Compound, Symmetry, System, Theory, Remark, Result
amorphous 41.8Ga₂O₃·58.2MgO, -, -, ML-r2SCAN+rVV10, a learned potential made the glass, formation energy -2.33 eV per atom
R3̄m Ba₂NF(101̄4)/Pnma GeSe(100) junction, -, -, ML-r2SCAN+rVV10, this method failed a lab check, work of interfacial separation 0.94 J/m²
La(001)/BaF₂(111) (fluorite type), -, -, ML-r2SCAN+rVV10 with HSE06 band edges, -, n-type barrier height 1.53 eV
Ga₂AlAsTe₃, "Pc, #7", -, ML-r2SCAN+rVV10, -, mh 0.50 m_0
YTbGa₃, "Cmcm, #63", -, ML-DFT-r2SCAN, -, intraband plasma frequency 3.18 eV
BaZn₃O₄, "P3₁21, #152", "neutral vacancy on the Ba sublattice, Ba-rich", ML-DFT-r2SCAN, -, defect formation energy 8.51 eV
LiCsIrSr₆, "C2/m, #12", "Li–Cs exchange defect, charge: 0", ML-DFT-r2SCAN, -, close anti-site pair energy 0.48 eV
amorphous As₂₀Se₅S₇₅, -, -, an ML model of a learned potential, -, dens. 2.57 g/cm^3
Ta(110) on BiOCl(001) (matlockite structure), -, -, ML-r2SCAN+rVV10 with HSE06 band edges, -, n-type barrier height -0.10 eV
K(110)/ThO₂(111) (fluorite type), -, -, ML-r2SCAN+rVV10 with HSE06 band edges, -, n-type barrier height 1.07 eV
CsNaCaH₄, "I4mm, #107", -, ML-DFT-r2SCAN, -, heat of formation -0.39 eV per atom
Li₂Ca₂In₂I₃Br₆ (001) surface, "C2, #5", -, ML-r2SCAN+rVV10, -, IP 6.01 eV
Ce(111)/AlF₃(011̄2) (rhombohedral trifluoride type), -, -, ML-r2SCAN+rVV10 with HSE06 band edges, -, n-type barrier height 2.29 eV
monolayer PbI2 on Ir(111), -, -, ML-r2SCAN+rVV10, -, work of separation without relaxation 0.45 J/m²
AuRuO₄, "I4mm, #107", -, ML-DFT-r2SCAN, -, bulk modulus B 177 GPa
BaTiTeO6, Pmc21, "(010) surface, from the bulk band edges", ML-DFT-r2SCAN, -, IP 6.46 eV
Sr₈MgLa₃O₁₆, "C2/m, #12", -, ML-r2SCAN+U, -, heat of formation -2.94 eV per atom
NiMnSn2O6, R-3, -, ML-r2SCAN+U, -, mh 5.8 m_0
Ca₃Ir₄Ge₁₃ (321) surface, "Pm3̄n, #223", -, ML-DFT-r2SCAN, -, E_vac − EF 4.02 eV
Ti7ZnGaMo7, Cmmm, -, ML-DFT-r2SCAN, -, bulk modulus B 175 GPa
a-Al₀.₇Sn₀.₃O₁.₂N₀.₃/GaAs, -, -, ML-r2SCAN with hybrid band edges, a learned potential made the glass; this method failed a lab check, CBO (insulator relative to the semiconductor) 0.25 eV
AgCu₂VO₄, "C2/c, #15", -, ML-DFT-r2SCAN, -, G 17.3 GPa
NiAl(110)/MgCO₃(101̄4) (calcite type), -, -, ML-r2SCAN+rVV10 with HSE06 band edges, -, n-type barrier height 2.72 eV
Ti4Co2O, Fd-3m, -, ML-DFT-r2SCAN, -, estimated energy gap 0.00 eV